Machine-learning estimates, not calculations

Formula	Case	Method	Result
monoclinic HfO2	Br_O substitution paired with fluorine in place of one oxygen atom	surrogate HSE06	fixed-charge binding energy (q = +2) 0.02 eV
bixbyite In2O3	Nb at an In site beside an As atom occupying an O site	ML-estimated HSE06	binding energy of the +5 complex -1.36 eV